Surrogate-model predictions

ferroelectric orthorhombic hafnia, $\mathrm{Ag_{Hf}}$–$\mathrm{Cu_{i}}$ pair by surrogate hybrid DFT (HSE06) (remark: shallow levels aren't counted) => (0/+1) defect level below the bottom of the conduction band 5.05 eV